{"formula": "PbHg5Cd12Se6S12", "sg": "Cm", "case": "(110) surface", "xc": "ML-r²SCAN+rVV10", "surface energy per unit area [J/m²]": 0.4}
{"formula": "Nb6O13", "sg": "C2/m", "case": "(310) surface", "xc": "ML-r2SCAN", "surface energy per unit area [J/m²]": 1.0}